Q: What does ML-r²SCAN shifted to the HSE06 gap give for hexagonal F3 Y1 (P6_3/m, no. 176)?
A: The c-axis refractive index at 589 nm is 1.5.

Task: estimate the ML-r²SCAN+rVV10 shifted to the HSE06 gap result for rhombohedral Cd1 Cs2 Na2 Sb2 (R-3m, no. 166).
Answer: c-axis refractive index at 589 nm 4.1